A fitted model's guesses for known or invented materials

When Ge78Te22 glass (at.%) is calculated with ML-r2SCAN with HSE06's shift (remark: a learned potential made the glass; this method failed a lab check), the estimated band gap energy by the Tauc method is 0.29 eV.
When Immm Li2PdO2(001) on Cmc21 Zn2PN3(100) is calculated with ML-r2SCAN+rVV10 with HSE06 band edges, the VBM of the film relative to the substrate is -0.68 eV.
We ran ML-r2SCAN+rVV10 on bilayer Cu3Te2O6Br2 (remark: this method failed a lab check) and found that its work of separation W_sep is 0.272 J/m².
When In_Ag in AgZn2GaSe4 in I-42m, no. 121 is calculated with ML-r2SCAN with HSE06 band edges (remark: further charges may be stable), the (+/0) level relative to the valence band maximum is 1.65 eV.
We ran ML-r2SCAN+rVV10 on the Cu3Au(111)/Ti5Se4(110) interface (remark: this method failed a lab check) and found that its W_sep is 1.39 J/m².
We ran ML-r2SCAN with HSE06 band edges on H_i in β-TeO3 (remark: further charges may be stable) and found that its (+/0) level relative to the valence band maximum is 2.91 eV.
When a dilute solid solution of zinc in Zr in P6_3/mmc, no. 194 is calculated with ML-r2SCAN, the solution enthalpy referenced to the pure solute element is -0.14 eV.
We ran an ML model of a calculation of effective masses (r2SCAN on HSE06's structure, without spin-orbit coupling) on Ho2CoNiBi2 in P-1, no. 2 and found that its average effective mass of holes is 0.74 m_0.
When the (20-1) surface of Li3W3O8 in C2/m is calculated with ML-r2SCAN+U+rVV10, the valence band maximum below the vacuum level is 4.18 eV.
We ran ML-r2SCAN on ScZrPdAu in Pmm2 and found that its plasma energy is 3.66 eV.
We ran ML-r2SCAN on Zr3NiAl3Ge2 in P-62m, no. 189 and found that its ΔHf is -0.71 eV per atom.
We ran ML-r2SCAN+rVV10 on monolayer GeSe on Bi(0001) and found that its work of adhesion W_adh for rigid separation is 0.40 J/m².